formula, symmetry, case, functional, remark, result
LiTi16Ta5C14O9, Cm, -, ML-r2SCAN, -, plasma energy ħω_p 3.06 eV
amorphous Si0.8Y0.2O0.99N0.607, -, -, ML-r2SCAN+rVV10, a learned potential made the glass, energy of formation from the elements -2.36 eV atom⁻¹
amorphous Si54Mg46 oxide, -, -, an ML model of a learned potential, -, dens. 2.56 g/cm^3
Fe3Ni3Sn3Te4Pd2, R3, -, ML-r2SCAN, -, Drude plasma frequency calculated with r2SCAN 2.01 eV
LaCrAsO6, Cc, -, ML-r2SCAN+U and HSE06, -, electronic dielectric constant 4.25
Ni(Te) alloy at 700 K, -, -, ML-r2SCAN, -, free energy change per solute atom on segregation from the bulk to grain boundaries -0.92 eV
MgPt2Bi3, P63/mmc, (11-20) slab, an ML model of the study of adsorption in HSE06+D4 (starting from r2SCAN's structures), -, ΔE_ads(H2O) at the HSE06-D4 level -0.67 eV
LaMn2Ge2, I4/mmm, -, ML-r2SCAN, -, K0 79 GPa
Tl2Re2Si4Se7O6, P-1, -, ML-r2SCAN, -, electronic dielectric constant 4.81
ScTaO4, Pnc2, -, ML-r2SCAN, -, E_form -3.47 eV atom⁻¹
"junction between ZnxCd1−xSe (x = 0.375) and Zn0.4375Cd0.1875Mg0.375Se0.5625Te0.4375, pseudomorphic on InAs(001)", -, -, ML-HSE06 + spin-orbit coupling, this method failed a lab check, conduction-band edge of Zn0.4375Cd0.1875Mg0.375Se0.5625Te0.4375 above that of Zn0.375Cd0.625Se 0.71 eV
"junction between InxAl1−xN (x = 0.25) and InxGa1−xN (x = 0.3125), pseudomorphic on GaN(0001)", -, -, ML-HSE06 + spin-orbit coupling, this method failed a lab check, conduction-band edge of In0.3125Ga0.6875N above that of In0.25Al0.75N -0.90 eV
molybdenum (Mo), -, U in dilute solid solution, ML-r2SCAN, -, dissolution energy from the elemental solute 0.79 eV
La4Mg2Zn3, P2/m, (100) slab, ML-r2SCAN, -, work function 3.02 eV
BaB4S7, Pmn21, "(120) surface, from the bulk band edges", ML-r2SCAN, -, IP 5.61 eV
GdCr2O4, C2/c, -, ML-r2SCAN, -, hole effective mass mh* 8.7 mₑ
Zr4Cu2B11, R-3m, (10-14) slab, ML-r2SCAN, -, surface energy per unit area 2.53 J/m^2
Bi3ScO6, R-3, -, ML-G0W0 with spin-orbit coupling, -, estimated band-gap energy 3.50 eV
bilayer AsS2, -, -, ML-r2SCAN+rVV10, this method failed a lab check, separation energy per unit area 0.286 J/m^2
monolayer HfSe2 on Re(0001), -, -, ML-r2SCAN+rVV10, -, work of adhesion W_adh for rigid separation 1.24 J/m^2
Ba5Sb4O15, P-3m1, -, ML-HSE06, -, electronic dielectric constant 3.86
In(101)/BaO-terminated cubic perovskite-structured BaTiO3(001), -, -, ML-r2SCAN+rVV10 with HSE06 band edges, -, Schottky barrier height for electrons 0.76 eV
Fm-3m Ca(110) on P63/mmc MoTe2(0001), -, -, ML-r2SCAN+rVV10 with HSE06 band edges, this method failed a lab check, Schottky barrier height for electrons 0.30 eV
Tl2PtAs4Se8, P21, -, ML-r2SCAN, -, G-modulus 8.0 GPa